Surrogate-model predictions

{"formula": "HfGe2(010) (Cmcm)/NbSb2(20-1) (C2/m)", "xc": "ML-r2SCAN+rVV10", "work of separation (WoS) [J/m^2]": 2.01}
{"formula": "I4/mmm Pt2Si(101) on C2/c CaGa4O7(110)", "xc": "ML-r2SCAN+rVV10", "remark": "this method failed a lab check: work of separation", "work of separation (WoS) [J/m^2]": 1.63}
{"formula": "Pm-3m SmRh(111) on Pm-3m HoRh(100)", "xc": "ML-r2SCAN+rVV10", "work of separation (WoS) [J/m^2]": 3.84}
{"formula": "SiTe2(01-11) (P-3m1)/Nb(110) (Im-3m)", "xc": "ML-r2SCAN+rVV10", "work of separation (WoS) [J/m^2]": 2.95}
{"formula": "Pt3Si(110) (C2/m)/MgSb2O6(001) (P42/mnm)", "xc": "ML-r2SCAN+rVV10", "remark": "this method failed a lab check: work of separation", "work of separation (WoS) [J/m^2]": 2.43}
{"formula": "Ba2ZnO3(001) (C2/c)/SiSe2(110) (Ibam)", "xc": "ML-r2SCAN+rVV10", "work of separation (WoS) [J/m^2]": 0.4}
{"formula": "P42/mnm RuO2(101) on R-3m MgB9N(10-11)", "xc": "ML-r2SCAN+rVV10", "remark": "this method failed a lab check: work of separation", "work of separation (WoS) [J/m^2]": 3.25}
{"formula": "I41/amd Sn(110) on P4/mbm RbAlF4(100)", "xc": "ML-r2SCAN+rVV10", "remark": "this method failed a lab check: work of separation", "work of separation (WoS) [J/m^2]": 0.23}
{"formula": "BaAgP(10-10) (P63/mmc)/Sr2TiO4(001) (I4/mmm)", "xc": "ML-r2SCAN+rVV10", "work of separation (WoS) [J/m^2]": 0.6}
{"formula": "Ni2Si(101) (Pnma)/Ta5B6(010) (Cmmm)", "xc": "ML-r2SCAN+rVV10", "work of separation (WoS) [J/m^2]": 5.19}
{"formula": "LaSe(100) (Fm-3m)/NiS(11-20) (R3m)", "xc": "ML-r2SCAN+rVV10", "work of separation (WoS) [J/m^2]": 1.97}
{"formula": "Fm-3m Rb2Se(110) on F-43m GaP(110)", "xc": "ML-r2SCAN+rVV10", "work of separation (WoS) [J/m^2]": 0.57}
{"formula": "I4/mmm Sr2ZnN2(001) on P-3m1 BaMg2P2(0001)", "xc": "ML-r2SCAN+rVV10", "work of separation (WoS) [J/m^2]": 1.27}
{"formula": "Fm-3m Ar(100) on Fm-3m RbCl(100)", "xc": "ML-r2SCAN+rVV10", "work of separation (WoS) [J/m^2]": 0.05}
{"formula": "Tm(0001) (P63/mmc)/RbN3(100) (I4/mcm)", "xc": "ML-r2SCAN+rVV10", "remark": "this method failed a lab check: work of separation", "work of separation (WoS) [J/m^2]": 1.39}
{"formula": "CsGeI3(11-20) (R3m)/GeO2(100) (P42/mnm)", "xc": "ML-r2SCAN+rVV10", "work of separation (WoS) [J/m^2]": 0.3}
{"formula": "YCu5(10-10) (P6/mmm)/Ni3Ge(100) (Pm-3m)", "xc": "ML-r2SCAN+rVV10", "work of separation (WoS) [J/m^2]": 4}
{"formula": "Pm-3n Nb3Ge(111) on P-3m1 SrMg2Sb2(0001)", "xc": "ML-r2SCAN+rVV10", "remark": "this method failed a lab check: work of separation", "work of separation (WoS) [J/m^2]": 1.85}
{"formula": "WSi2(110) (I4/mmm)/ScB12(111) (Fm-3m)", "xc": "ML-r2SCAN+rVV10", "work of separation (WoS) [J/m^2]": 4.35}
{"formula": "PbF2(110) (Fm-3m)/Sr2In2O5(100) (Ima2)", "xc": "ML-r2SCAN+rVV10", "work of separation (WoS) [J/m^2]": 1.7}
{"formula": "GdSb(100) (Fm-3m)/Mo3Ge(100) (Pm-3n)", "xc": "ML-r2SCAN+rVV10", "work of separation (WoS) [J/m^2]": 2.66}
{"formula": "OsSb2(101) (Pnnm)/CaBr2(010) (Pnnm)", "xc": "ML-r2SCAN+rVV10", "work of separation (WoS) [J/m^2]": 0.37}
{"formula": "P4/mmm PdHg(110) on P213 CoSi(110)", "xc": "ML-r2SCAN+rVV10", "work of separation (WoS) [J/m^2]": 2.44}
{"formula": "Co(10-10) (P63/mmc)/Pd2Si(10-10) (P-62m)", "xc": "ML-r2SCAN+rVV10", "work of separation (WoS) [J/m^2]": 3.43}